# Approximate values from a learned model (not first-principles results)

[ML-r2SCAN+rVV10 with HSE06 band edges] Immm Rb2PtS2(001) on Fdd2 Sr3P4(100): valence offset (film less substrate) = 0.06 eV
[ML-r2SCAN+rVV10 with HSE06 band edges] trigonal SnS2(0001)/rhombohedral AgScO2(01-12) junction: valence offset (film less substrate) = -1.16 eV
[ML-r2SCAN+rVV10 with HSE06 band edges] P-3m1 MgBr2(0001) on Fd-3m Gd2Sn2O7(110) (remark: 4f levels left out): valence offset (film less substrate) = -1.14 eV
[ML-r2SCAN+rVV10 with HSE06 band edges] cubic RbCl(110)/zircon-type ZrSiO4(100) junction: valence offset (film less substrate) = 0.35 eV
[ML-r2SCAN+rVV10 with HSE06 band edges] Fddd BaAu2P4(001) on P3221 SiO2(01-11): valence offset (film less substrate) = 4.35 eV
[ML-r2SCAN+rVV10 with HSE06 band edges] B1 NaI(110)/tetragonal SrTiN2(001) junction: valence offset (film less substrate) = -1.77 eV
[ML-r2SCAN+rVV10 with HSE06 band edges] rhombohedral CaPdF6(01-12)/cubic AlSb(111)B junction: valence offset (film less substrate) = -3.30 eV
[ML-r2SCAN+rVV10 with HSE06 band edges] Pnnm FeAs2(010) on P63/mmc YSF(0001): valence offset (film less substrate) = 1.31 eV
[ML-r2SCAN+rVV10 with HSE06 band edges] tetragonal CdZnTe2(001) [zincblende (100)]/cubic CsF(100) junction: valence offset (film less substrate) = 3.90 eV
[ML-r2SCAN+rVV10 with HSE06 band edges] P63mc InN(10-10) on Ia-3 Lu2O3(100): valence offset (film less substrate) = 1.51 eV
[ML-r2SCAN+rVV10 with HSE06 band edges] cubic BeS(110)/hexagonal MoS2(0001) junction: valence offset (film less substrate) = -1.45 eV
[ML-r2SCAN+rVV10 with HSE06 band edges] rhombohedral LaAlO3(01-12)/rock-salt LiF(100) junction: valence offset (film less substrate) = 3.85 eV
[ML-r2SCAN+rVV10 with HSE06 band edges] tetragonal Ba2SnO4(001)/tetragonal TeO2(100) junction: valence offset (film less substrate) = 0.07 eV
[ML-r2SCAN+rVV10 with HSE06 band edges] tetragonal Cu2ZnGeSe4(101)/cubic AlSb(110) junction: valence offset (film less substrate) = -0.19 eV
[ML-r2SCAN+rVV10 with HSE06 band edges] cubic ZrO2(110)/cubic SnTe(111) junction: valence offset (film less substrate) = -3.86 eV
[ML-r2SCAN+rVV10 with HSE06 band edges] cubic CeO2(111)/Na2O3(110) (Cmc2_1) junction: valence offset (film less substrate) = -1.15 eV